Approximate values from a learned model for possibly hypothetical materials:

Q: What does ML-r2SCAN+rVV10 give for Pt3Sn(111) in contact with Ru-terminated RuSi(111) (caesium chloride type) (remark: this method failed a lab check)?
A: The work of adhesion (lesser of the work of separation and twice the metal surface energy) is 3.21 J/m^2.

Task: estimate the ML-r2SCAN+rVV10 result for Re(0001) in contact with ZnTiO3(10−14) (ilmenite type) (remark: this method failed a lab check).
Answer: work of adhesion (lesser of the work of separation and twice the metal surface energy) 1.70 J/m^2

Q: What does ML-r2SCAN+rVV10 give for Cu(111) in contact with KBr(001) (rock salt type) (remark: this method failed a lab check)?
A: The work of adhesion (lesser of the work of separation and twice the metal surface energy) is 0.418 J/m^2.

Task: estimate the ML-r2SCAN+rVV10 result for Cu(001) in contact with NaF(001) (rock salt type) (remark: this method failed a lab check).
Answer: work of adhesion (lesser of the work of separation and twice the metal surface energy) 0.384 J/m^2

Q: What does ML-r2SCAN+rVV10 give for Re(0001) in contact with MoO2(100) (tugarinovite type) (remark: this method failed a lab check)?
A: The work of adhesion (lesser of the work of separation and twice the metal surface energy) is 2.15 J/m^2.

Task: estimate the ML-r2SCAN+rVV10 result for Ag(111) in contact with ZnTiO3(10−14) (ilmenite type) (remark: this method failed a lab check).
Answer: work of adhesion (lesser of the work of separation and twice the metal surface energy) 0.77 J/m^2

Task: estimate the ML-r2SCAN+rVV10 result for Re(0001) in contact with Si3N4(10−10) (α-silicon nitride structure) (remark: this method failed a lab check).
Answer: work of adhesion (lesser of the work of separation and twice the metal surface energy) 2.69 J/m^2

Task: estimate the ML-r2SCAN+rVV10 result for Au(111) on HfSi(111) (FeB structure) (remark: this method failed a lab check).
Answer: work of adhesion (lesser of the work of separation and twice the metal surface energy) 2.48 J/m^2

Task: estimate the ML-r2SCAN+rVV10 result for Ga(010) in contact with HfO2(110) (polar orthorhombic hafnia structure) (remark: this method failed a lab check).
Answer: work of adhesion (lesser of the work of separation and twice the metal surface energy) 1.13 J/m^2

Q: What does ML-r2SCAN+rVV10 give for W(110) in contact with SrO-terminated SrTiO3(001) (cubic perovskite type) (remark: this method failed a lab check)?
A: The work of adhesion (lesser of the work of separation and twice the metal surface energy) is 1.16 J/m^2.

Q: What does ML-r2SCAN+rVV10 give for Co(0001) on LaScO3(001) (orthorhombic perovskite structure) (remark: this method failed a lab check)?
A: The work of adhesion (lesser of the work of separation and twice the metal surface energy) is 1.55 J/m^2.

Task: estimate the ML-r2SCAN+rVV10 result for Ca(111) in contact with LiF(001) (rock salt type) (remark: this method failed a lab check).
Answer: work of adhesion (lesser of the work of separation and twice the metal surface energy) 0.255 J/m^2

Q: What does ML-r2SCAN+rVV10 give for Al3Sc(111) on Ti-ended Ti2GaC(0001) (211 MAX structure) (remark: this method failed a lab check)?
A: The work of adhesion (lesser of the work of separation and twice the metal surface energy) is 3.05 J/m^2.

Q: What does ML-r2SCAN+rVV10 give for Ir(001) in contact with Ti-terminated Ti2SC(0001) (211 MAX type) (remark: this method failed a lab check)?
A: The work of adhesion (lesser of the work of separation and twice the metal surface energy) is 6.2 J/m^2.

Q: What does ML-r2SCAN+rVV10 give for RuAl(110) on NbN(110) (rock salt structure) (remark: this method failed a lab check)?
A: The work of adhesion (lesser of the work of separation and twice the metal surface energy) is 3.67 J/m^2.

Q: What does ML-r2SCAN+rVV10 give for Mo(110) in contact with RuB2(110) (ruthenium diboride type) (remark: this method failed a lab check)?
A: The work of adhesion (lesser of the work of separation and twice the metal surface energy) is 5.2 J/m^2.